Surrogate-model predictions

Crystal, Functional, Remark, Work of separation [J/m²]
orthorhombic Y4C5(010) deposited on orthorhombic RuSb2(010), ML-estimated r2SCAN+rVV10, this method failed a lab check: work of separation, 1.7
L12 ScRh3(100) deposited on tetragonal YSi2(103), ML-estimated r2SCAN+rVV10, -, 5.33
Ni(001) on OsO2(110) (rutile structure), ML-estimated r2SCAN+rVV10, "this method has passed no lab check, and failed one on pairs that react", 2.85
orthorhombic ZrPtGe(100) deposited on cubic SrTiO3(110), ML-estimated r2SCAN+rVV10, this method failed a lab check: work of separation, 2.22
Pm-3m LaZn(110) on P63/mmc AuSn(0001), ML-estimated r2SCAN+rVV10, -, 2.53
orthorhombic Na2PtO2(011) deposited on aragonite-type NdBO3(100), ML-estimated r2SCAN+rVV10, -, 0.72
cubic Nb3Pt(100) deposited on rhombohedral InSe(0001), ML-estimated r2SCAN+rVV10, this method failed a lab check: work of separation, 1.86
Pnma Ca3SiO(110) on P63/mmc MoSe2(0001), ML-estimated r2SCAN+rVV10, -, 0.65
P6/mmm ZrB2(10-11) on Pm-3m Cu3Au(111), ML-estimated r2SCAN+rVV10, -, 3.21
tetragonal HfH2(101) deposited on 1T-PdTe2(0001), ML-estimated r2SCAN+rVV10, -, 1.43
CsCl-type NdCd(110) deposited on TiO2(101) (P4_2/mnm), ML-estimated r2SCAN+rVV10, this method failed a lab check: work of separation, 1.84
orthorhombic AuSn4(010) deposited on orthorhombic Pd2B(010), ML-estimated r2SCAN+rVV10, -, 1.85
antifluorite Rh2P(110) deposited on orthorhombic SrNbO3(010), ML-estimated r2SCAN+rVV10, -, 2.14
α2-Ti3Al(0001) deposited on orthorhombic Zr3AlN(001), ML-estimated r2SCAN+rVV10, -, 3.36
hexagonal Pt2Ge(10-10) deposited on orthorhombic IrSi(011), ML-estimated r2SCAN+rVV10, -, 2.94
orthorhombic SrH2(100) deposited on monoclinic ZrSe3(001), ML-estimated r2SCAN+rVV10, -, 0.48